Estimates, from a fitted model

ML-estimated bulk modulus [GPa]:
BaAl2Se4: 31.9
Y2Zn6Ge3Te12S3: 35.7
Mg₃P₂WPb₃O₁₄: 72
AsTe₂: 34.3
K12LuCo5O13: 44.2
Cs₀.₁₅Rb₀.₈₅I: 11.4
Cs₂BePdF₈: 19.4
Cu₂O₀.₉N₀.₁: 110
SrCoC₃N₄: 42.0
cubic Ta₀.₉W₀.₁ [Im-3m]: 206
MnNbVNiP2: 187
Hf3Fe8Co: 161
Rb₄Te₂Mo₅H₄O₂₃: 31.3
rhombohedral CCa₀.₀₁Mg₀.₀₀₃Mn₀.₉₈O₃Zn₀.₀₀₇ [R-3c]: 110
Fe₂PdCo: 157
POBr: 11.0